CaLaSc2Bi4 in P2/m / ML-r2SCAN+rVV10 / plasma frequency 2.8 eV
Sc5Ti3Fe10Ni2 in P4/mmm / ML-r²SCAN / plasma frequency 3.5 eV